Rough figures, taken from calculations and perturbed at random

- tetragonal SrTiO3 (space group I4/mcm), Sc on Ti's site next to interstitial H: approximate HSE06 (remark: sensitive to the host's soft mode; the perfect host can distort, which the reference lacks) charge-conserving binding energy for Sc_Ti(-1) + H_i(+1) → Sc_Ti–H_i(0) -0.16 eV
- β-Ga2O3, Mg_Ga-S_O pair: approximate HSE06 (remark: S_O(+4) may not be converged; the host may rearrange around S_O(+4)) reaction energy gain for Mg_Ga(-1) + S_O(+4) → Mg_Ga–S_O(+3) 1.6 eV
- polar orthorhombic HfO2, substitutional Sr on the Hf sublattice paired with Ti replacing a Hf atom: approximate HSE06 (remark: the host may rearrange around Sr_Hf–Ti_Hf(0)) binding energy in the neutral charge state 0.67 eV
- m-ZrO2, first-neighbour pair formed by La occupying one Zr site and C on the O sublattice: approximate HSE06 transition level below conduction band (+3/0) 2.22 eV
- zinc-blende GaAs, N_As-S_As pair: approximate HSE06 (remark: the host may rearrange around N_As–S_As(-1)) binding energy (positive if they attract) (Fermi level at the conduction band's bottom) -0.04 eV
- InGaZnO4 (space group P2/m), F occupying one O site with W occupying one In site as its nearest neighbour, an ordered alloy: approximate HSE06 reaction energy gain for F_O(+1) + W_In(+1) → F_O–W_In(+2) -0.39 eV
- β-Si3N4, P on Si's site next to a vacancy of Si: approximate HSE06 (remark: the host may rearrange around P_Si–v_Si(0); P_Si–v_Si can rearrange into a lower defect; v_Si can rearrange into a lower defect) E_B (neutral) 5.28 eV
- wurtzite GaN, Li in place of one Ga atom next to S on the N site: approximate HSE06 0/-1 ionization level above the VBM 0.57 eV